Er₃Si₅/CdSe(0001) by ML-r2SCAN => interface energy -1.03 J m⁻²
ScIn₃/AlP(001) by ML-r2SCAN => interface energy 0.51 J m⁻²
ScNi₂/Si(001), with H segregated at the interface by ML-r2SCAN => interface energy -0.15 J m⁻²
YPt₃/AlN(10-10) by ML-r2SCAN => interface energy 1.64 J m⁻²
RhGa/Si(110), with La segregated at the interface by ML-r2SCAN => interface energy -0.09 J m⁻²
Mg₂Au/3C-SiC(110) by ML-r2SCAN => interface energy 2.07 J m⁻²
Zr₅Si₃/3C-SiC(110) by ML-r2SCAN => interface energy 2.10 J m⁻²
In/ZnTe(001) by ML-r2SCAN => interface energy 0.06 J m⁻²